Rough figures, taken from calculations and perturbed at random

approximate HSE06 run on HfO2 (Pca21), Si-on-Hf substitution directly beside Sc at a site normally held by Hf finished: transition level above valence band (0/-1) = 0.65 eV
approximate HSE06 run on 4H-SiC, B replacing a C atom next to B in place of one C atom finished: -1/-2 ionization level above the VBM = 1.59 eV